compound  space group  theory  result
Y2PtZn16  I4/mmm  ML-r2SCAN, quasi-harmonic to first order  mean linear thermal expansion at 300 K by r2SCAN 17.2 10⁻⁶/K
YCAt  C2/m  ML-r2SCAN, quasi-harmonic to first order  mean linear thermal expansion at 300 K by r2SCAN 17.2 10⁻⁶/K
Gd4Te3O3  C2/m  ML-r2SCAN, quasi-harmonic to first order  mean linear thermal expansion at 300 K by r2SCAN 11.5 10⁻⁶/K
Nb3Al12Ag5W3O12  I4/mmm  ML-r2SCAN, quasi-harmonic to first order  mean linear thermal expansion at 300 K by r2SCAN 6.6 10⁻⁶/K
Co10B11Ti5  P4/mmm  ML-r2SCAN, quasi-harmonic to first order  mean linear thermal expansion at 300 K by r2SCAN 7.2 10⁻⁶/K
V4Ni3B12Pd  P4mm  ML-r2SCAN  mean linear thermal expansion at 300 K 7.5 ppm/K
CaIn3Ge4  P21/m  ML-r2SCAN  mean linear thermal expansion at 300 K 14.9 ppm/K
Hf2TiCo3O9  P1  ML-r2SCAN, quasi-harmonic to first order  mean linear thermal expansion at 300 K by r2SCAN 6.9 10⁻⁶/K
strontium monoselenide  F-43m  ML-r2SCAN+rVV10, quasi-harmonic to first order  mean linear thermal expansion at 300 K by r2SCAN 4.6 10⁻⁶/K
BaFeAtO6  Pca21  ML-r2SCAN, quasi-harmonic to first order  mean linear thermal expansion at 300 K by r2SCAN 9.9 10⁻⁶/K
LaRu2As2  I4/mmm  ML-r2SCAN, quasi-harmonic to first order  mean linear thermal expansion at 300 K by r2SCAN 9.7 10⁻⁶/K
ScGa(BO3)2  R-3  ML-r2SCAN, quasi-harmonic to first order  mean linear thermal expansion at 300 K by r2SCAN 5.6 10⁻⁶/K
Y2Si5  P-1  ML-r2SCAN  mean linear thermal expansion at 300 K 11.0 ppm/K
La2Y2Ni12Ge4P3  Pmmm  ML-r2SCAN  mean linear thermal expansion at 300 K 12.6 ppm/K
SrCa4Co2Si8  P-3m1  ML-r2SCAN  mean linear thermal expansion at 300 K 11.6 ppm/K
Zn3(AuO3)2  Pnnm  ML-r2SCAN+U  mean linear thermal expansion at 300 K 9.2 ppm/K
C11H14O8  P2_1  ML-r2SCAN, quasi-harmonic to first order  mean linear thermal expansion at 300 K by r2SCAN 22.5 10⁻⁶/K
Mg6B2N  P-6m2  ML-r2SCAN  mean linear thermal expansion at 300 K 15.0 ppm/K
GdCuCr4S8  F-43m  ML-r2SCAN, quasi-harmonic to first order  mean linear thermal expansion at 300 K by r2SCAN 7.8 10⁻⁶/K
ZrMn2SiC  Cmcm  ML-r2SCAN, quasi-harmonic to first order  mean linear thermal expansion at 300 K by r2SCAN 8.0 10⁻⁶/K
kesterite Ag2ZnSiS4  -  ML-r2SCAN, quasi-harmonic to first order  mean linear thermal expansion at 300 K by r2SCAN 7.6 10⁻⁶/K
nickel monoselenide  F-43m  ML-r2SCAN, quasi-harmonic to first order  mean linear thermal expansion at 300 K by r2SCAN 6.7 10⁻⁶/K
Mg2SSe  I-42d  ML-r2SCAN+rVV10  mean linear thermal expansion at 300 K 5.2 ppm/K
ThSn2Ru3Rh  Cm  ML-r2SCAN, quasi-harmonic to first order  mean linear thermal expansion at 300 K by r2SCAN 8.5 10⁻⁶/K